Approximate values: calculated results with some random noise added.

If you need the partition energy (inside Si0.5Ge0.5 less inside Ge) for substitutional P on Ge or Si sites at the Si$_{0.5}$Ge$_{0.5}$/Ge(001) interface (sheet concentration of 1.55×10¹⁴ atoms/cm²) (remark: the alloy is an ordered stand-in), approximate HSE gives -0.29 eV.
For GaTa in contact with HfO$_{2}$ (remark: a learned potential made the glass; doubtful), the hole barrier expected from approximate r2SCAN with HSE06 band edges is about 4.17 eV.
Result for MgAl$_{2}$O$_{4}$(111) on trigonal GeO$_{2}$(10-10), approximate r2SCAN+rVV10 with HSE06 band edges level, valence offset (film less substrate): 0.85 eV.
Our approximate r2SCAN+rVV10 with HSE06 band edges estimate of the hole barrier for a film of Cu$_{3}$Al(001) on Ga$_{2}$Te$_{5}$(101) (remark: this method failed a lab check: a barrier's change between two metals on one substrate) is 0.54 eV.
Entry for Te on As's site next to interstitial H in zinc-blende AlAs (F-43m): approximate HSE binding energy (positive if they attract) (between neutral defects) = about 2.00 eV.
